Calculated results with some random noise added

We ran approximate hybrid DFT (HSE06) on the (F_O–C_O) defect complex in monoclinic hafnium oxide (P2₁/c) and found that its complex binding energy (C_O⁺ + F_O⁺ ⇌ (C_O–F_O)²⁺, positive = bound) is -0.15 eV.